Approximate values from a learned model for real and hypothetical materials (not calculations):

With ML-DFT-r2SCAN, we obtain for P3Ir2RuO15 in P-4 an effective hole mass for density of states calculations of 6.0 mₑ.
With ML-r²SCAN+rVV10, we obtain for Ca2ZnBiP in P21/m an effective hole mass for density of states calculations of 0.293 mₑ.
Calculations on FrRbS in P-62m with ML-r²SCAN+rVV10 yield an effective hole mass for density of states calculations of 2.84 mₑ.
With ML-DFT-r2SCAN, we obtain for K2GdF5 in Pnma an effective hole mass for density of states calculations of 20.4 mₑ.